These calculated values have been blurred a little, so none is exact

compound & case & functional & remark & result \\
\hline
α-quartz SiO2 & Mg substituting for Si immediately neighbouring the Zr-on-Si substitution & approximate HSE06 & Mg_Si–Zr_Si(0) has rearranged away from the named sites; the host may rearrange around Mg_Si–Zr_Si(0); the host may rearrange around Mg_Si(+1); a lower state of Mg_Si(+1) may be missing & binding energy when E_F lies at the valence band's top 1.22 eV \\
sinoite (Si2N2O) & P on the Si sublattice with P substituting for Si as its nearest neighbour & approximate HSE06 & - & charge-neutral pair binding energy 3.47 eV \\
ZB InP & nearest-neighbor pair of Zn on the In site and C on the P site & approximate HSE06 & - & binding energy of the neutral pair -0.05 eV \\
zinc-blende GaAs & As on Ga's site next to B on Ga's site & approximate HSE06 & - & complex binding energy with E_F at the conduction band's bottom 0.03 eV \\
monoclinic HfO2 & first-neighbour pair formed by Ti on the Hf sublattice and Li at an interstitial site & approximate HSE06 & - & charge-conserving binding energy for Ti_Hf(-2) + Li_i(+1) → Ti_Hf–Li_i(-1) 1.31 eV \\
bixbyite In2O3 & Ga_In-Sn_In complex & approximate HSE06 & - & binding energy for E_F pinned at the conduction band's bottom -0.18 eV \\
sphalerite-type CdTe & As on Te's site next to In on Cd's site & approximate HSE06 & - & binding energy for E_F pinned at the conduction band's bottom 0.25 eV \\
α-Al2O3 & 1NN complex of an extra H atom between lattice sites with a single C atom replacing O & approximate HSE06 & - & binding energy (positive if they attract) (C_O(0) + H_i(+1) → C_O–H_i(+1)) 1.54 eV \\